Estimates, from a fitted model

For each compound: ML-estimated electrical resistivity [μΩ-cm]; ML-estimated volume per atom V₀ [Å³]; ML-estimated Debye temperature [K]; ML-estimated elastic modulus E [GPa]
Nd5Ge16Mo4 | 130 19.04 293 153
Cr₀.₀₄Ni₀.₉₆Se | 120 15.88 284 95
LaCrP3 | 150 18.23 387 138
CaCu1.674O0.186P2 | 33 15.97 353 129
TaSnAs | 140 19.22 297 174
ScTi₄P₆ | 130 15.91 545 204
GeO₂W₅ | 100 13.56 301 276
BaCRh₃ (Pm3̄m) | 76 16.09 255 131
La₃Sb | 140 32.8 188 68
Mn₂AlW₂ | 80 13.89 383 257
Sc₃S₄ | 61 19.74 441 118
Au₃Si | 26 16.42 160 72
Ba₀.₇₉Eu₀.₂₁Ge₃Pt | 68 21.5 249 96
CuRuO₃ | 250 10.14 434 167
BaNi5 | 31 15.07 318 129
Hf6Si2Mn (P-62m) | 90 18.77 290 205
Ta₃Pd | 150 17.17 267 252
La3Ni1.6Ge0.4B2N2.92 | 90 14.75 351 161
Sr₂Ir₂O₇ | 320 12.74 367 160
KPd₂Se₂ (I4/mmm) | 150 22.4 186 39.7
BPd₄ | 15 13.05 274 141
Ni₀.₇₆Pd₀.₂₄ | 6.2 11.94 389 193
SrBi₂ | 73 33.4 148 46.0
Ta₀.₈₅₄₅Mn₀.₀₅₄₅Rh₂ | 55 14.72 355 312